{"compound": "niobium", "system": "dilute Y dopant", "method": "ML-r2SCAN", "E_sol relative to the pure solute element [eV]": 1.5}